| Compound | Space group | Method | Result |
|---|---|---|---|
| C6H7PO3 | P21/m | ML-r²SCAN+rVV10 | spacing of the two lowest CBs 0.02 eV |
| AlAgFe | #12 | ML-r2SCAN | magnitude of the spin polarisation of the Fermi-level density of states 5.4 % |